Learned estimates of DFT results for known or invented materials (not simulated directly)

According to ML-r²SCAN, the (110) surface of MgAlF5 [Immm] has an IP of 9.5 eV.
According to ML-r²SCAN+rVV10, tribarium diphosphide [P-31c, trigonal] has an E_f of -1.2 eV atom⁻¹.
According to ML-r²SCAN, CaLaCuSe2S [Cmcm, orthorhombic] has a r2SCAN-calculated ε_inf of 6.9.
According to ML-r²SCAN+U, oxovanadium(V) phosphate [Cc, monoclinic] has a direction-averaged coefficient of linear thermal expansion (CLTE) at 300 K of 10 ppm/K.